Approximate values from a learned model for known or invented materials (not simulated directly)

formula	symmetry	theory	minimum direct energy gap less the fundamental gap with the dielectric-dependent hybrid DD-r²SCANH [eV]
LuZnPS	R3m	ML-DD-r2SCANH with spin-orbit coupling	0.85